amorphous SiO2/HfO2 with a mixed-oxide dipole layer (50% Gd, 50% Ta) / ML-r²SCAN (remark: a learned potential made the glass; this method failed a lab check; the HfO2 is largely crystalline) / threshold shift: -0.21 V
Ba2Ti3CoBr2O8 [P2_1/c, No. 14] / ML-r2SCAN+U+rVV10 / shear modulus: 37 GPa
AlMg [P4/nmm, No. 129] / ML-r²SCAN / plasma frequency: 8.3 eV
Ca2LuSi3 [P2_1/c, No. 14] / ML-r²SCAN / bulk modulus: 63 GPa
In0.3125Ga0.6875As0.3125Sb0.6875–MgS0.25Te0.75 heterointerface, (110) orientation, at the in-plane lattice constant of GaSb / ML-HSE06 + SOC (remark: this method failed a lab check) / hole barrier from the first layer into the second: 1.4 eV
(10-10) YVTe2 surface [P-3m1, No. 164] / ML-r2SCAN+rVV10 / surface energy: 0.9 J/m2
amorphous Si48Ta30Zn14Cu8 oxide / ML-r²SCAN (remark: a learned potential made the glass) / static dielectric constant: 8
MgZnS2 [Pmn2_1, No. 31], point defect V_Mg / ML-HSE (remark: further charges may be stable) / transition level above valence band (0/-1): 1.3 eV